These calculated values have been blurred a little, so none is exact.

Method: approximate DFT (r2SCAN); property: upper-bound estimate of the three-dimensional migration energy barrier; structure: Ti-vacancy-assisted migration of Ti-site Y in rutile titanium dioxide (net charge -5) (remark: The guest and the vacancy have formal charges of one sign, so they may repel, and be kept together only by the definition); value: about 2.06 eV.
Using approximate DFT (r2SCAN), we find that the upper-bound estimate of the three-dimensional migration energy barrier for Hf-vacancy-assisted migration of Hf-site Al in polar orthorhombic hafnium oxide (net charge -5) (remark: The guest and the vacancy have formal charges of one sign, so they may repel, and be kept together only by the definition) is 3.69 eV.
The table lists the approximate DFT (r2SCAN) upper-bound estimate of the three-dimensional migration energy barrier for Asᵢ diffusion in ordered crystalline IGZO (triply positive) as about 3.2 eV.
The upper-bound estimate of the three-dimensional migration energy barrier obtained with approximate DFT (r2SCAN) for Cuᵢ diffusion in rutile titanium dioxide (singly positive) is 0.76 eV.
For Clᵢ diffusion in θ-alumina (singly positive), the approximate DFT (r2SCAN) upper-bound estimate of the three-dimensional migration energy barrier is 2.66 eV.
